# Predictions of a model fitted to DFT for known or invented materials (not first-principles results)

With ML-r²SCAN, we obtain for orthorhombic La₂ZnPd₃ in Immm a bandgap calculated with spin–orbit coupling (SOC) of 0.0 eV.

With ML-r²SCAN, we obtain for monoclinic Na₃AgCe₂Se₆ in C2/m a bandgap calculated with spin–orbit coupling (SOC) of 0.5 eV.

Calculations on monoclinic K₃RbSe₁₃ in P2/c with ML-HSE yield a bandgap calculated with spin–orbit coupling (SOC) of 1.6 eV.

Calculations on monoclinic Rb₂MgTiS₄ in C2/c with ML-HSE yield a bandgap calculated with spin–orbit coupling (SOC) of 3.3 eV.

Calculations on triclinic SrCa₃ZrZn₄Ir₂Pt₂ in P1 with ML-r²SCAN yield a bandgap calculated with spin–orbit coupling (SOC) of 0.0 eV.

Calculations on monoclinic Pd₃AgSe₁₃ in P2/c with ML-r2SCAN+rVV10 yield a bandgap calculated with spin–orbit coupling (SOC) of 0.0 eV.

With ML-HSE, we obtain for triclinic Li(H₂SO₄)₃(HSO₄) in P1 a bandgap calculated with spin–orbit coupling (SOC) of 8.1 eV.

With ML-HSE, we obtain for MgInBTe4 in P4122 a bandgap calculated with spin–orbit coupling (SOC) of 0.8 eV.

With ML-r²SCAN, we obtain for orthorhombic TiGaSbAu in Amm2 a bandgap calculated with spin–orbit coupling (SOC) of 0.0 eV.

With ML-r²SCAN, we obtain for Mg2Ir3Si in Cmmm a bandgap calculated with spin–orbit coupling (SOC) of 0.0 eV.

With ML-GW (G₀W₀@r2SCAN), we obtain for orthorhombic Cr₂TeMoO₉ in F222 a bandgap calculated with spin–orbit coupling (SOC) of 2.1 eV.

Calculations on trigonal Sc₈ON₇ in P31m with ML-r²SCAN yield a bandgap calculated with spin–orbit coupling (SOC) of 0.0 eV.